ML estimates for real and hypothetical materials.

amorphous As35Ge8S48Se9 by an ML model of a learned potential => ρ 3.17 g/cm^3